# Estimates from a network trained on simulations for real and hypothetical materials (not first-principles results)

ML-r²SCAN with HSE06's shift gives amorphous Ge29Te27Se44 (remark: a learned potential made the glass; this method failed a lab check) a predicted Tauc gap of 1.02 eV.
ML-r²SCAN with HSE06's shift predicts that Al₁₄Te₂₂S₆₄ glass (remark: a learned potential made the glass; this method failed a lab check) has a predicted Tauc gap of 1.02 eV.
ML-r²SCAN with HSE06's shift gives 41.8Ta₂O₅·36.9HfO₂·21.3SiO₂ glass (remark: a learned potential made the glass; this method failed a lab check) a predicted Tauc gap of 4.87 eV.
ML-r²SCAN with HSE06's shift gives Ge₃₃Te₃₆Se₃₁ glass (remark: a learned potential made the glass; this method failed a lab check) a predicted Tauc gap of 0.77 eV.
ML-r²SCAN with HSE06's shift predicts that amorphous Al68P17Co15 oxide (remark: a learned potential made the glass; this method failed a lab check) has a predicted Tauc gap of 4.77 eV.
ML-r²SCAN with HSE06's shift gives Zn₅₂Ge₄₈ glass (remark: a learned potential made the glass; this method failed a lab check) a predicted Tauc gap of 0.92 eV.
ML-r²SCAN with HSE06's shift gives Zr₁₄Si₂₆Se₆₀ glass (remark: a learned potential made the glass; this method failed a lab check) a predicted Tauc gap of 1.97 eV.
ML-r²SCAN with HSE06's shift predicts that 48SiO₂·26PbO·16GeO₂·10ZrO₂ glass (remark: a learned potential made the glass; this method failed a lab check) has a predicted Tauc gap of 4.71 eV.
ML-r²SCAN with HSE06's shift gives Si₁₇Sb₄₇Te₂₈S₈ glass (remark: a learned potential made the glass; this method failed a lab check) a predicted Tauc gap of 0.50 eV.
ML-r²SCAN with HSE06's shift gives Ca₃₈Si₁₇Se₄₅ glass (remark: a learned potential made the glass; this method failed a lab check) a predicted Tauc gap of 2.70 eV.
ML-r²SCAN with HSE06's shift gives amorphous Ge73Au27 oxide (remark: a learned potential made the glass; this method failed a lab check) a predicted Tauc gap of 3.87 eV.
ML-r²SCAN with HSE06's shift gives 29Nb₂O₅·52.9TiO₂·18.1SiO₂ glass (remark: a learned potential made the glass; this method failed a lab check) a predicted Tauc gap of 4.17 eV.